# Properties predicted by machine learning for real and hypothetical materials

Calculations on CuHSe [P-1] with ML-r2SCAN+rVV10 yield an Im ε_inter at ħω = 3 eV of 1.84.
Calculations on CuSn11Sb2Pd4W2 [Immm] with ML-DFT (r2SCAN) yield an Im ε_inter at ħω = 3 eV of 17.7.
Calculations on Sr2Pd4AuSn3 [P-4m2] with ML-DFT (r2SCAN) yield an Im ε_inter at ħω = 3 eV of 6.07.
With ML-DFT (r2SCAN), we obtain for TiRhMg5 [P4/mmm] an Im ε_inter at ħω = 3 eV of 11.1.
Calculations on Cd5Sb [Pmmn] with ML-DFT (r2SCAN) yield an Im ε_inter at ħω = 3 eV of 10.7.
Calculations on Cu2AuSiSe4 [I-42m] with ML-DFT (r2SCAN) yield an Im ε_inter at ħω = 3 eV of 3.84.
With ML-DFT (r2SCAN), we obtain for YZnAl4 [Cmcm] an Im ε_inter at ħω = 3 eV of 19.4.
Calculations on Rb3SrIn2Bi5 [P4] with ML-r2SCAN+rVV10 yield an Im ε_inter at ħω = 3 eV of 12.1.
With ML-DFT (r2SCAN), we obtain for Sb4PS3 [Fmmm] an Im ε_inter at ħω = 3 eV of 20.7.
With ML-DFT (r2SCAN), we obtain for Mg2TiTaN4 [P2/m] an Im ε_inter at ħω = 3 eV of 5.50.
With ML-DFT (r2SCAN), we obtain for Ru2TiZrP4 [P2/m] an Im ε_inter at ħω = 3 eV of 14.2.
Calculations on Sr4ThO4N [I4/mmm] with ML-r2SCAN+rVV10 yield an Im ε_inter at ħω = 3 eV of 0.404.
Calculations on Pd3Cu4Si4 [Immm] with ML-DFT (r2SCAN) yield an Im ε_inter at ħω = 3 eV of 12.4.
With ML-DFT (r2SCAN), we obtain for Sc2AuZn16 [R3m] an Im ε_inter at ħω = 3 eV of 23.9.
With ML-DFT (r2SCAN), we obtain for Ag4ZnIn [Cmmm] an Im ε_inter at ħω = 3 eV of 7.32.
Calculations on MgNb4Ir5 [P4/mmm] with ML-DFT (r2SCAN) yield an Im ε_inter at ħω = 3 eV of 21.9.
Calculations on Fe4O [Cmce] with ML-DFT (r2SCAN) yield an Im ε_inter at ħω = 3 eV of 14.1.
With ML-DFT (r2SCAN), we obtain for Ru3ZnGaAl [P4mm] an Im ε_inter at ħω = 3 eV of 13.4.
Calculations on Ni2Cu8Zn [C2/m] with ML-DFT (r2SCAN) yield an Im ε_inter at ħω = 3 eV of 8.6.
With ML-DFT (r2SCAN), we obtain for Ca6In5Al [Cmmm] an Im ε_inter at ħω = 3 eV of 8.7.
With ML-DFT (r2SCAN), we obtain for ZrRhP [Pnma] an Im ε_inter at ħω = 3 eV of 16.7.
With ML-DFT (r2SCAN), we obtain for Ta3CTe [Cmcm] an Im ε_inter at ħω = 3 eV of 13.8.
Calculations on Ce4Mg8InSnAu2 [I-4m2] with ML-DFT (r2SCAN) yield an Im ε_inter at ħω = 3 eV of 10.7.
Calculations on VRuRhCu [Pmmm] with ML-DFT (r2SCAN) yield an Im ε_inter at ħω = 3 eV of 23.9.